Approximate values from a learned model for materials that may not exist:

Compound & Symmetry & Case & Functional & Remark & Result \\
\hline
amorphous Si25Ge16As2Se57 & - & - & an ML model of a learned potential & - & density 3.60 g/cm³ \\
Er2Zr2O7 & Fd-3m & - & ML-r2SCAN+rVV10 & - & formation energy -3.84 eV/atom \\
Cs$_{2}$LiRhCl$_{6}$ (cesium lithium rhodium chloride) & P$\bar{3}$m1 & - & ML-r2SCAN+rVV10 & - & hole mass 6.0 m_e \\
KSb$_{3}$S$_{5}$ & P2$_{1}$/c & - & ML-r2SCAN+rVV10 & - & static dielectric constant 30.0 \\
Mo$_{15}$CuN$_{24}$ (molybdenum copper nitride) & P3m1 & - & ML-r²SCAN & - & formation energy -0.42 eV/atom \\
Ti6NbC8 & Fm-3m & - & ML-GGA-PBEsol & - & bulk modulus 268 GPa \\
KTa0.5Nb0.5O3/BiAl0.25Sc0.75O3 heterojunction, (001) orientation, at the in-plane lattice constant of Ba0.5Pb0.5TiO3 & - & - & an ML model of a dielectric-dependent hybrid + spin-orbit coupling & this method failed a lab check & electron barrier from the first layer into the second 0.98 eV \\
AuSn$_{4}$(010)/Ca$_{3}$BN$_{3}$(100) interface & - & - & ML-r2SCAN+rVV10 & this method failed a lab check & work of separation 1.13 J/m² \\
Ag3KO2 & R-3m & - & ML-r²SCAN & - & static dielectric constant 7.6 \\
Mn3Ca3Rb2KN6Cl10 & #2 & - & ML-r2SCAN+U+rVV10 & - & hole mass 17.7 m_e \\
Ag$_{2}$ZnCS$_{4}$ & Fd$\bar{3}$m & Zn$_{\mathrm{Ag}}$ defect, at the allowed chemical potentials that minimize its formation energy & ML-r2SCAN with HSE06 band edges & further charges may be stable & formation energy with Fermi level in mid gap 1.26 eV \\
Si$_{0.66}$Al$_{0.3}$Ta$_{0.04}$O$_{1.247}$N$_{0.416}$ glass & - & - & ML-r2SCAN+rVV10 & a learned potential made the glass & formation energy -2.49 eV/atom \\